Output of a DFT surrogate:

ML-r2SCAN meta-GGA run on Sn2AgHf (P4/nmm) finished: B0 = 96 GPa
ML-r²SCAN+U run on CrMnF7 (P-1) finished: electron band mass = 4 m_e
ML-r2SCAN meta-GGA run on Fe25Si10Ir3Pt2 (I4mm) finished: plasma frequency = 3.3 eV
ML-HSE06+D3 run on BeSi4S9 (P42/mnm) finished: enthalpy of formation = -0.7 eV per atom
ML-r2SCAN meta-GGA run on Pt3Sn deposited on a-Al2O3 (remark: a learned potential made the glass; this method failed a lab check) finished: effective work function of the metal on the dielectric = 5.0 eV
ML-DD-RSH-CAM run on Tb2HfTh3O11 (P21/c), Nb on Th's site (remark: further charges may be stable; 4f levels left out) finished: E(-/0) - E_VBM = 5.4 eV
ML-r²SCAN+rVV10 run on SnZnLi2Te3Se (Cm), neutral vacancy on the zinc sublattice (V_{Zn}), Zn-rich conditions finished: energy of formation = 2.5 eV
ML-r2SCAN meta-GGA run on LaSi on 4H-SiC(000-1) finished: interfacial energy σ = 1.8 J/m²
ML-r2SCAN meta-GGA run on PdBa4Si3 (Pmm2) finished: plasma frequency = 2.0 eV
ML-r2SCAN meta-GGA run on InPd2Mo (110) (Pnma) finished: work function = 4.6 eV
ML-r²SCAN+rVV10 run on Sn2H2I8O3Pb (C2/c) (remark: without LO-TO splitting) finished: highest-frequency Γ mode without LO–TO splitting = 3250 1/cm
ML-HSE06 hybrid DFT run on AlFeAc2O6 (11-20) (R-3), from the bulk band edges finished: ionization potential (IP) = 7.0 eV